# A fitted model's guesses for known or invented materials

formula, symmetry, system, functional, result
Sr2PdCu4Sn3, P-4m2, -, ML-DFT-r2SCAN, D(E_F) with spin-orbit interaction 0.395 per eV per atom
Ca2YAl4P2Au9, I-4m2, -, ML-DFT-r2SCAN, imaginary part of the interband dielectric function at 2 eV 17.4
Pt2S4Th, I4_1/a, -, ML-r2SCAN+rVV10 shifted to the HSE06 gap, threshold energy for direct absorption of 1 per micrometer 2.11 eV
Ir2Mo7, P2_1/m, -, ML-DFT-r2SCAN, ρ_calc 12.9 g cm⁻³
Ag2BeO4Sn, I-42m, at T = 300 K, ML-r2SCAN+rVV10, lattice thermal diffusivity 0.76 mm²/s
C2PTeU4, P2/m, -, ML-r2SCAN+rVV10, imaginary part of the interband dielectric function at 0.75 eV 26.4
CaFeMoO6, C2, -, ML-r2SCAN+U, dE_g/dP -5 meV/GPa
Ir6MnW, P4/mmm, -, ML-DFT-r2SCAN, Poisson coefficient 0.242
N4O3S3Zr6, P2_1/c, -, ML-DFT-r2SCAN, vibrational free energy at 50 K 62.4 meV per atom
Bi5Nb3O15, Pnc2, -, ML-r2SCAN+rVV10 shifted to the HSE06 gap, long-wavelength index of refraction 2.36
C4H12N6NiS2, P2_1/c, -, ML-r2SCAN+rVV10, V/N 9.94 Å3/atom
Ga2Te3, R-3m, -, ML-r2SCAN+rVV10, position of the reflectivity dip 582 nm
cubic HfPdSn(110) with a trigonal MgAl2C2(0001) overlayer, -, -, ML-r2SCAN+rVV10 with HSE06 band edges, electron barrier from HfPdSn into MgAl2C2 1.34 eV
Ag8BaIn10Sn3, Fmmm, -, ML-DFT-r2SCAN, plasmonic quality factor −ε_1/ε_2 at 633 nm 1.15
Ge3NbO9Rb, Fd-3m, -, ML-DFT-r2SCAN, below-gap reflectance 0.106
As16CdH10O6S2, P-1, -, ML-r2SCAN+rVV10, predicted volumetric deformation potential of the energy gap 2.10 eV